Task: estimate the ML-r²SCAN and r²SCAN+rVV10 result for Sr₂Ca₂Sb₂S in P1.
Answer: high-frequency polarizability α_∞ 37 Å³ per formula unit

Q: What does ML-r²SCAN+rVV10 give for melt-quenched amorphous SnO₂-Al₂O₃-ZnO (molar ratio 75.9:14.9:9.2) (remark: a learned potential made the glass)?
A: The avg. CN of cations is 5.5.

Task: estimate the ML-r²SCAN result for MoSe₃ in P2₁2₁2₁.
Answer: zero-point energy (ZPE) 32 meV/atom

Q: What does ML-HSE give for K2CuF4 in C2?
A: The predicted minimum direct band gap with spin-orbit coupling is 4.6 eV.

Q: What does ML-r²SCAN give for Yb₄Th₇Ga₂Sn₂Os₃ in P1?
A: The universal anisotropy index A^U is 0.26.

Task: estimate the ML-HSE result for LiAlOS in Pca2₁.
Answer: predicted minimum direct band gap with spin-orbit coupling 5.3 eV

Q: What does ML-r²SCAN+rVV10 give for Ti₂Ni₃As₄ in P2₁/m?
A: The spin polarisation P(E_F) is 3 %.

Task: estimate the ML-r²SCAN result for SrHfV₂O₈ in I4̄m2.
Answer: maximum d_33 over all directions 1 pC/N

Task: estimate the ML-r²SCAN+rVV10 result for BaMoO₄ in I4₁/a.
Answer: density 5.0 g/cm³

Task: estimate the ML-r²SCAN + SOC result for Sr2PtGeO6 in C2/m.
Answer: VB spin-splitting coefficient α 0.000 eV Å

Task: estimate the ML-r²SCAN+rVV10 with HSE06 band edges result for ruthenium diantimonide (110) (Pnnm) on a zinc germanium arsenide (110) (I4̄2d) substrate.
Answer: electron barrier from ZnGeAs₂ into RuSb₂ -0.8 eV

Q: What does ML-r²SCAN give for KGd(CO₃)Ga₂ in Fddd?
A: The energy separation to the next conduction band of the same spin is 0.4 eV.

Task: estimate the ML-r²SCAN result for Y2FeGa in Amm2.
Answer: σ_abs/V for a small spherical nanoparticle in water at λ = 400–700 nm 21 μm²/μm³

Task: estimate the ML-r²SCAN+rVV10 result for Ca₂LaAl₂As₄ in C2/m.
Answer: imaginary part of the interband dielectric function at 1.25 eV 3.8

Q: What does ML-r²SCAN give for Mn₃Zn₂Ni₁₀Ir₂Rh₃ in I4mm?
A: The Pugh's ratio B/G is 2.1.

Task: estimate the ML-r²SCAN+rVV10 result for Ca₃Zn(OH)₆Cl₂ in P3̄m1.
Answer: C13 22 GPa